Properties predicted by machine learning for known or invented materials (not first-principles results).

compound, space group, system, method, remark, result
NaCuO2, P41212, "neutral Cu vacancy, Cu-rich", ML-r2SCAN+U, -, formation energy 4.18 eV
Au₃Cu deposited on 4H-SiC(0001̄), -, -, ML-r2SCAN with HSE06 band edges, this method failed a lab check, electron barrier 1.29 eV
Y₅Pt, "C2/m, No. 12", (001) surface plane, ML-DFT-r2SCAN, -, work function 3.10 eV
Ba₂SnAs₂, "P2₁/c, No. 14", -, ML-DFT-HSE06, -, estimated band gap 0.87 eV
Ge₃₀Sb₁₀Ga₁₃Te₄₇ glass, -, -, ML-r2SCAN+D3, a learned potential made the glass, formation energy -0.03 eV/atom
Cu₃NiP₃, "Pnma, No. 62", (410) surface plane, ML-RPBE, -, adsorption energy of H by RPBE -0.20 eV
Au(111)/litharge-type SnO(001), -, -, ML-r2SCAN+rVV10 with HSE06 band edges, -, electron barrier -0.30 eV
amorphous Co95Zn5, -, -, ML-DFT-r2SCAN, a learned potential made the glass, density 8.83 g/cm³
"β-AlIn₀.₅Ga₀.₅O₃–β-(Al₀.₂₅Ga₀.₇₅)₂O₃ heterointerface, coherently strained to (2̄01)-oriented β-Al₀.₇₅In₀.₅Ga₀.₇₅O₃", -, -, an ML model of a dielectric-dependent hybrid+SOC, this method failed a lab check, hole barrier from the first layer into the second 0.12 eV
"a-SiO₂/(Ho,Lu)O_x/a-HfO₂ (Ho:Lu = 75:25 in the interlayer)", -, -, ML-DFT-r2SCAN, a learned potential made the glass; this method failed a lab check; the HfO2 is largely crystalline, threshold shift -0.314 V
Sr₃CdI₈, "P3m1, No. 156", -, ML-DFT-HSE06, -, estimated band gap 3.19 eV
"Bi₂Te₃(0001) grown on SbI₃(0001), lattice match 2", -, -, ML-r2SCAN+rVV10, this method failed a lab check, work of separation 0.21 J/m²
LaTaN₃, "P2₁/c, No. 14", -, ML-DFT-r2SCAN, -, estimated band gap 1.01 eV
Mg in Cu at 600 K, -, -, ML-DFT-r2SCAN, -, free energy of segregation to grain boundaries -0.46 eV
corundum-type In₂S₃, -, "Br atom occupying a S lattice site (Br_S), at the allowed chemical potentials that minimize its formation energy", ML-r2SCAN with HSE06 band edges, further charges may be stable, formation energy with Fermi level in mid gap -0.52 eV
TbBO₃, "R3̄c, No. 167", -, ML-DFT-r2SCAN, -, shear modulus 55 GPa
MgInAlS₄, "P2/m, No. 10", (001) surface plane, ML-r2SCAN+rVV10, -, ionization energy 6.69 eV
Ag₂BeSnS₄, "Pc, No. 7", -, ML-r2SCAN+rVV10, -, shear modulus 20.1 GPa
Cr(110)/fluorite-type CaF₂(111), -, -, ML-r2SCAN+rVV10 with HSE06 band edges, -, electron barrier 3.03 eV
CuPd(110)/GeO₂(101) (rutile type), -, -, ML-r2SCAN+rVV10 with HSE06 band edges, -, electron barrier 0.82 eV
"HgZnTe (56.25% Hg)–CdS heterointerface, coherently strained to (001)-oriented InP", -, -, ML-HSE06+SOC, this method failed a lab check, hole barrier from the first layer into the second 1.85 eV
Pb(111)/antifluorite-type Li₂O(111), -, -, ML-r2SCAN+rVV10, this method failed a lab check, work of separation 0.36 J/m²
"In₀.₂₅Al₀.₇₅As₀.₈₁₂₅P₀.₁₈₇₅–GaAsP (87.5% P) heterointerface, coherently strained to (001)-oriented Si₀.₁₈₇₅Ge₀.₈₁₂₅", -, -, ML-HSE06+SOC, this method failed a lab check, electron barrier from the first layer into the second -0.09 eV
ZrTa₈Al₃C₅, "Imma, No. 74", -, ML-DFT-r2SCAN, -, estimated band gap 0.00 eV